a-P2O5-WO3-SiO2-In2O3 (molar ratio 45.4:26.2:20:8.5) by ML-r2SCAN+rVV10 (remark: a learned potential made the glass) → mass density ρ_m 3.57 g/cm3
a-Te31Ge26Se23S20 by ML-r2SCAN+rVV10 (remark: a learned potential made the glass) → mass density ρ_m 4.34 g/cm3
a-In2O3-MgO-SnO2-BaO (molar ratio 24.2:28.6:26.1:21.1) by ML-r2SCAN+rVV10 (remark: a learned potential made the glass) → mass density ρ_m 5.85 g/cm3
amorphous Fe66Si21W13 alloy by ML-r²SCAN (remark: a learned potential made the glass) → mass density ρ_m 8.96 g/cm3
a-SiO2-La2O3-B2O3 (molar ratio 62.1:20.7:17.2) by ML-r2SCAN+rVV10 (remark: a learned potential made the glass) → mass density ρ_m 3.76 g/cm3
amorphous Co53Ca24Nb17B6 alloy by ML-r²SCAN (remark: a learned potential made the glass) → mass density ρ_m 5.48 g/cm3
amorphous In48Sn38Ni14 oxide by ML-r2SCAN+rVV10 (remark: a learned potential made the glass) → mass density ρ_m 6.68 g/cm3
amorphous Ge26As26Se29S19 by ML-r2SCAN+rVV10 (remark: a learned potential made the glass) → mass density ρ_m 4.09 g/cm3
a-Nb2O5-Ta2O5-ZrO2-BaO (molar ratio 23.9:21:36.2:18.8) by ML-r2SCAN+rVV10 (remark: a learned potential made the glass) → mass density ρ_m 5.81 g/cm3
amorphous Y45Zr31Ti24 by ML-r²SCAN (remark: a learned potential made the glass) → mass density ρ_m 5.09 g/cm3
amorphous Fe47Ni33B20 alloy by ML-r²SCAN (remark: a learned potential made the glass) → mass density ρ_m 7.76 g/cm3
amorphous Sb40Ge14Si21Te25 by ML-r2SCAN+rVV10 (remark: a learned potential made the glass) → mass density ρ_m 5.27 g/cm3
a-Al0.42Si0.31B0.19Ge0.08O0.74N0.63 by ML-r2SCAN+rVV10 (remark: a learned potential made the glass) → mass density ρ_m 2.98 g/cm3
a-Te88S7Sn5 by ML-r2SCAN+rVV10 (remark: a learned potential made the glass) → mass density ρ_m 5.66 g/cm3
a-Se48Sb29Sc23 by ML-r2SCAN+rVV10 (remark: a learned potential made the glass) → mass density ρ_m 4.93 g/cm3
amorphous Ag7Ge6Zr87 by ML-r2SCAN+rVV10 (remark: a learned potential made the glass) → mass density ρ_m 6.73 g/cm3
amorphous Zr57Mo32Bi11 alloy by ML-r²SCAN (remark: a learned potential made the glass) → mass density ρ_m 8.04 g/cm3
a-Al2O3-SnO2 (molar ratio 53.8:46.2) by ML-r2SCAN+rVV10 (remark: a learned potential made the glass) → mass density ρ_m 4.51 g/cm3
a-TiO2-ZnO-Al2O3-La2O3 (molar ratio 36.4:33.8:16.9:13) by ML-r2SCAN+rVV10 (remark: a learned potential made the glass) → mass density ρ_m 4.73 g/cm3
a-Ta0.85Mg0.08Y0.07O0.92N0.92 by ML-r2SCAN+rVV10 (remark: a learned potential made the glass) → mass density ρ_m 8.50 g/cm3
a-S57Te38As5 by ML-r2SCAN+rVV10 (remark: a learned potential made the glass) → mass density ρ_m 3.90 g/cm3
amorphous La51Zr26Hf23 oxynitride with 43% N by ML-r2SCAN+rVV10 (remark: a learned potential made the glass) → mass density ρ_m 6.73 g/cm3
a-ZrO2-SiO2-SrO (molar ratio 66:23:11) by ML-r2SCAN+rVV10 (remark: a learned potential made the glass) → mass density ρ_m 4.63 g/cm3
amorphous Si54Ir21B18Ta7 oxide by ML-r2SCAN+rVV10 (remark: a learned potential made the glass) → mass density ρ_m 3.66 g/cm3
a-Se61Te32Ge7 by ML-r2SCAN+rVV10 (remark: a learned potential made the glass) → mass density ρ_m 4.81 g/cm3
amorphous Au50Sb32Sn18 oxide by ML-r2SCAN+rVV10 (remark: a learned potential made the glass) → mass density ρ_m 7.39 g/cm3
a-ZrO2-TiO2-Al2O3-SnO2 (molar ratio 44.2:24.3:10.5:21) by ML-r2SCAN+rVV10 (remark: a learned potential made the glass) → mass density ρ_m 5.03 g/cm3
amorphous Si45Nb43Zr12 oxide by ML-r2SCAN+rVV10 (remark: a learned potential made the glass) → mass density ρ_m 3.42 g/cm3
a-B63Co19P12C6 by ML-r²SCAN (remark: a learned potential made the glass) → mass density ρ_m 5.30 g/cm3
amorphous Si27Te61S12 by ML-r2SCAN+rVV10 (remark: a learned potential made the glass) → mass density ρ_m 4.23 g/cm3
a-Si0.6Zr0.25Al0.15O0.63N0.87 by ML-r2SCAN+rVV10 (remark: a learned potential made the glass) → mass density ρ_m 3.66 g/cm3
a-S37Se33Ge30 by ML-r2SCAN+rVV10 (remark: a learned potential made the glass) → mass density ρ_m 3.32 g/cm3